Machine-learning estimates, not calculations

When Li(110)/Ca-ended CaTiO3(010) is calculated with ML-r2SCAN+rVV10 (remark: this method failed a lab check: a work of adhesion's change between two substrates), the work of separation is 1.02 J/m².

We ran ML-r2SCAN+rVV10 on Bi(01-12)/Cu3PSe4(010) (remark: this method failed a lab check: work of separation) and found that its work of separation is 0.35 J/m².

When In(101)/Rh2P(111) is calculated with ML-r2SCAN+rVV10, the work of separation is 2.21 J/m².

We ran ML-r2SCAN+rVV10 on Cu(111)/CrSi2(10-10) (remark: this method failed a lab check: work of separation) and found that its work of separation is 2.97 J/m².